Estimates, from a fitted model

# ML-estimated heat of formation [eV/atom]; ML-estimated Debye θ [K]
Ag$_{2}$FeGeS$_{4}$: -0.42 244
Tb$_{3}$Hf: -0.07 178
SiH$_{2}$O$_{3}$: -2.07 446
Cu$_{0.874}$Na$_{0.046}$Ni$_{2.07}$Te$_{4}$: -0.24 217
samarium oxyfluoride: -4.18 395
BiISe$_{0.77}$S$_{0.23}$: -0.36 129
Co$_{2}$VH: -0.18 554
Cu(NH$_{3}$)$_{2}$F$_{2}$: -0.79 349
Ba$_{6}$FeGe$_{4}$Se$_{14}$S: -1.36 195
RbGd$_{2}$Ag$_{2}$F$_{9}$: -3.22 249
NaErF4: -4.00 360
Pd$_{3}$Sb: -0.48 213
Ce$_{2.95}$C$_{0.05}$InN$_{0.92}$: -0.96 235
K$_{2}$Ca$_{3}$Si$_{3}$O$_{10}$: -3.18 515
In$_{4}$Si$_{3}$O$_{12}$: -2.50 504
Ca2P2SO10: -2.72 476
Br$_{9}$Sb$_{2}$Tl$_{3}$ [P$\bar{3}$m1]: -0.77 119
In$_{5}$Cu$_{3}$Br$_{10}$: -0.74 139
NaRhF4: -2.23 341
Sb$_{3}$Zr$_{4}$: -0.89 287
K2PdI4: -1.09 119
CeIn$_{2}$: -0.57 207
LaN$_{0.9212}$O$_{0.0188}$ [Fm$\bar{3}$m]: -1.63 354
K$_{3}$SrPr$_{3}$S$_{7}$: -2.11 269
NaH2NO3 [P21/c]: -0.90 321
Zr$_{2}$CrN$_{3}$: -1.51 600
SiSeO$_{4}$: -1.93 439
NiRh$_{2}$: 0.02 462
Al3GaBr12: -1.31 117
Gd3Ni4 [R-3]: -0.39 222
K$_{2}$FeSn$_{3}$Se$_{8}$: -0.68 159
Rb2Tm2Re2S11: -1.15 191